Estimated by a model fitted to DFT

{"formula": "I41/amd Sn(100) on P42/mnm V8N(110)", "xc": "estimated r²SCAN+rVV10", "ideal work of separation [J/m^2]": 3.3}
{"formula": "BiInO3(100)/RbHoO2(10-11) junction", "xc": "estimated r²SCAN+rVV10", "ideal work of separation [J/m^2]": 1.1}
{"formula": "W2B(101)/Ti(10-10) junction", "xc": "estimated r²SCAN+rVV10", "ideal work of separation [J/m^2]": 5.6}
{"formula": "Bi4Se3(0001)/AuSn4(001) junction", "xc": "estimated r²SCAN+rVV10", "ideal work of separation [J/m^2]": 0.5}
{"formula": "Fd-3m LuRh2(111) on Pn-3m SiC2N4(111)", "xc": "estimated r²SCAN+rVV10", "remark": "this method failed a lab check: work of separation", "ideal work of separation [J/m^2]": 2}
{"formula": "TbZn(110)/LaRh(010) junction", "xc": "estimated r²SCAN+rVV10", "ideal work of separation [J/m^2]": 1.7}
{"formula": "CaGe2O5(100)/Tm2O2S(0001) junction", "xc": "estimated r²SCAN+rVV10", "ideal work of separation [J/m^2]": 1}
{"formula": "YIr2(111)/Pd7Se2(100) junction", "xc": "estimated r²SCAN+rVV10", "ideal work of separation [J/m^2]": 3.9}
{"formula": "LaRu2(110)/CdF2(110) junction", "xc": "estimated r²SCAN+rVV10", "remark": "this method failed a lab check: work of separation", "ideal work of separation [J/m^2]": 2.5}
{"formula": "R3m InSe(0001) on Fm-3m RbBr(100)", "xc": "estimated r²SCAN+rVV10", "ideal work of separation [J/m^2]": 0.2}
{"formula": "Cu(111)/K3OI(100) junction", "xc": "estimated r²SCAN+rVV10", "remark": "this method failed a lab check: work of separation", "ideal work of separation [J/m^2]": 1}
{"formula": "TaRu(101)/Sr2NBr(10-11) junction", "xc": "estimated r²SCAN+rVV10", "remark": "this method failed a lab check: work of separation", "ideal work of separation [J/m^2]": 0.9}
{"formula": "Nb3Te(100)/hexagonal GaN(10-10) junction", "xc": "estimated r²SCAN+rVV10", "remark": "this method failed a lab check: work of separation", "ideal work of separation [J/m^2]": 2.8}
{"formula": "YSe(100)/BiSe2(100) junction", "xc": "estimated r²SCAN+rVV10", "remark": "this method failed a lab check: work of separation", "ideal work of separation [J/m^2]": 1.8}
{"formula": "Amm2 BaTiO3(100) on F-43m AlP(110)", "xc": "estimated r²SCAN+rVV10", "ideal work of separation [J/m^2]": 1.3}
{"formula": "BiTi8O7(010)/HgCdO2(11-1) junction", "xc": "estimated r²SCAN+rVV10", "remark": "this method failed a lab check: work of separation", "ideal work of separation [J/m^2]": 2.1}